Values estimated by a neural network for possibly hypothetical materials (not calculations):

[ML-r2SCAN+rVV10 with HSE06 band edges] antimony (0001) on top of sodium chloride (001): electron injection barrier = 3.45 eV
[ML-r2SCAN+rVV10 with HSE06 band edges] La(111) on PbF2(111) (fluorite structure): electron injection barrier = 1.57 eV